monolayer α-In2Se3 (octahedral In down) on NbC(100) by ML-r2SCAN+rVV10 => unrelaxed interfacial cleavage energy 0.87 J/m^2
Nb (110)/single-layer h-BN contact by ML-r2SCAN+rVV10 => unrelaxed interfacial cleavage energy 1.01 J/m^2
RuAl (110)/single-layer PbI$_2$ contact by ML-r2SCAN+rVV10 => unrelaxed interfacial cleavage energy 1.23 J/m^2
Mg (10-10)/single-layer WSSe (S side down) contact by ML-r2SCAN+rVV10 => unrelaxed interfacial cleavage energy 0.56 J/m^2
monolayer MoSe2 on MoSi2(110) by ML-r2SCAN+rVV10 => unrelaxed interfacial cleavage energy 0.78 J/m^2
HfSiS/single-layer WSe$_2$ contact by ML-r2SCAN+rVV10 => unrelaxed interfacial cleavage energy 0.30 J/m^2
Nb (100)/single-layer GaTe contact by ML-r2SCAN+rVV10 => unrelaxed interfacial cleavage energy 4.17 J/m^2
TiN (100)/single-layer MoSSe (Se side down) contact by ML-r2SCAN+rVV10 => unrelaxed interfacial cleavage energy 0.64 J/m^2
Pt$_3$Sn (111)/single-layer SnO contact by ML-r2SCAN+rVV10 => unrelaxed interfacial cleavage energy 1.92 J/m^2
As (0001)/single-layer MoS$_2$ contact by ML-r2SCAN+rVV10 => unrelaxed interfacial cleavage energy 0.28 J/m^2
Pt$_3$Sn (111)/single-layer GeSe contact by ML-r2SCAN+rVV10 => unrelaxed interfacial cleavage energy 1.69 J/m^2
Rh (100)/single-layer ZrS$_3$ contact by ML-r2SCAN+rVV10 => unrelaxed interfacial cleavage energy 3.62 J/m^2
NiSi$_2$ (111)/single-layer InSe contact by ML-r2SCAN+rVV10 => unrelaxed interfacial cleavage energy 0.30 J/m^2
In (001)/single-layer GeS contact by ML-r2SCAN+rVV10 => unrelaxed interfacial cleavage energy 0.46 J/m^2
ZrSiSe/single-layer SnO contact by ML-r2SCAN+rVV10 => unrelaxed interfacial cleavage energy 0.34 J/m^2
monolayer α-In2Se3 (tetrahedral In down) on Nb(110) by ML-r2SCAN+rVV10 => unrelaxed interfacial cleavage energy 5.50 J/m^2